Machine-learning estimates, not calculations

{"compound": "baddeleyite-type HfO₂", "system": "pair made of an interstitial F atom and an interstitial vanadium atom", "method": "ML-estimated HSE", "remark": "shallow levels aren't counted", "E(2+/3+) - E_VBM [eV]": 0.39}
{"compound": "HfZrO4", "space_group": "Pc", "system": "P on O's site next to Sr on Hf's site, an ordered alloy", "method": "surrogate HSE", "remark": "shallow levels aren't counted", "E(1-/1+) - E_VBM [eV]": 2.87}
{"compound": "diamond-cubic Ge", "space_group": "Fd-3m", "system": "Al on Ge's site next to Ti on Ge's site", "method": "estimated HSE", "pair binding energy (positive means attraction) for (Al_Ge-Ti_Ge)¹⁻ from Al_Ge¹⁻ + Ti_Ge⁰ [eV]": -0.1}
{"compound": "wurtzite GaN", "space_group": "#186", "system": "pair made of Na incorporated on the Ga sublattice and P incorporated on the N sublattice", "method": "ML-HSE", "remark": "shallow levels aren't counted", "E(4+/5+) - E_VBM [eV]": 0.17}